Surrogate-model predictions for possibly hypothetical materials (not simulated directly)

trigonal ordered Ba0.4Ca0.6O (space group P3, #143), single Ba ↔ Ca site swap, charge: 0 / ML-r²SCAN / formation energy of a pair of neighbouring anti-site defects 0.11 eV
rhombohedral CCdO2 (space group R-3m, #166), single C ↔ O site swap, charge: 0 / ML-r²SCAN / formation energy of a pair of neighbouring anti-site defects 7.90 eV
GeSiTe (space group Cmcm), Ge and Te on each other's sites, charge: 0 / ML-r²SCAN / formation energy of a pair of neighbouring anti-site defects 1.47 eV
rhombohedral CsNi2Pt2Rh2Sn2 (space group R3, #146), single Ni ↔ Rh site swap, charge: 0 / ML-r²SCAN / formation energy of a pair of neighbouring anti-site defects -0.06 eV
orthorhombic AlCaMg (space group Pnma, #62), single Al ↔ Mg site swap, charge: 0 / ML-r²SCAN / formation energy of a pair of neighbouring anti-site defects 0.46 eV
tetragonal CaCo4S5 (space group I-4m2, #119), single Co ↔ Ca site swap, charge: 0 / ML-r²SCAN+rVV10 / formation energy of a pair of neighbouring anti-site defects 1.52 eV
Ba2CaWO6 (space group Fm-3m), Ba and Ca on each other's sites, charge: 0 / ML-r²SCAN / formation energy of a pair of neighbouring anti-site defects 3.28 eV
rhombohedral MnNiO6Sn2 (space group R-3, #148), single Mn ↔ Ni site swap, charge: 0 / ML-r²SCAN / formation energy of a pair of neighbouring anti-site defects 0.69 eV
Hf5ScNb3S10 (space group P-6m2), Nb and Sc on each other's sites, charge: 0 / ML-r²SCAN / formation energy of a pair of neighbouring anti-site defects 1.62 eV
Sr2BiO2(AsO4) (space group Cmc21), Bi and Sr on each other's sites, charge: 0 / ML-r²SCAN / formation energy of a pair of neighbouring anti-site defects 0.92 eV
monoclinic Fe2IrNi2 (space group C2/m, #12), single Ir ↔ Ni site swap, charge: 0 / ML-r²SCAN / formation energy of a pair of neighbouring anti-site defects -0.04 eV
monoclinic ordered Mg0.125Zn0.875O (space group Cm, #8), single Mg ↔ Zn site swap, charge: 0 / ML-r²SCAN / formation energy of a pair of neighbouring anti-site defects -0.07 eV
YRh3O6 (space group P21/m), Rh and Y on each other's sites, charge: 0 / ML-r²SCAN / formation energy of a pair of neighbouring anti-site defects 2.76 eV
orthorhombic Ga4SrV2 (space group Fddd, #70), single V ↔ Sr site swap, charge: 0 / ML-r²SCAN / formation energy of a pair of neighbouring anti-site defects 2.80 eV
orthorhombic GeO5RhY (space group Pbam, #55), single Rh ↔ O site swap, charge: 0 / ML-r²SCAN / formation energy of a pair of neighbouring anti-site defects 7.50 eV
YPdCu4 (space group Pbam), Cu and Pd on each other's sites, charge: 0 / ML-r²SCAN / formation energy of a pair of neighbouring anti-site defects 0.21 eV
monoclinic Al4As2SiTe (space group P21/c, #14), single As ↔ Si site swap, charge: 0 / ML-r²SCAN / formation energy of a pair of neighbouring anti-site defects 0.11 eV
tetragonal NiTa2 (space group I4/mcm, #140), single Ni ↔ Ta site swap, charge: 0 / ML-r²SCAN / formation energy of a pair of neighbouring anti-site defects 2.75 eV
BiMg2VO6 (space group P-1), Bi and Mg on each other's sites, charge: 0 / ML-r²SCAN / formation energy of a pair of neighbouring anti-site defects 1.62 eV
orthorhombic Ba2Cu2La3NdO10 (space group Amm2, #38), single La ↔ Cu site swap, charge: 0 / ML-r²SCAN / formation energy of a pair of neighbouring anti-site defects 2.31 eV
cubic GaSb (gallium antimonide) (space group F-43m, #216), single Ga ↔ Sb site swap, charge: 0 / ML-r²SCAN+rVV10 / formation energy of a pair of neighbouring anti-site defects 1.37 eV
tetragonal Pd5ScV2 (space group P4/mmm, #123), single Pd ↔ V site swap, charge: 0 / ML-r²SCAN / formation energy of a pair of neighbouring anti-site defects 0.45 eV
orthorhombic In5Ir12Sc5Ti2 (space group Immm, #71), single Sc ↔ Ti site swap, charge: 0 / ML-r²SCAN / formation energy of a pair of neighbouring anti-site defects -0.09 eV
monoclinic Ca3Ga2N4 (space group C2/c, #15), single Ca ↔ Ga site swap, charge: 0 / ML-r²SCAN / formation energy of a pair of neighbouring anti-site defects 3.39 eV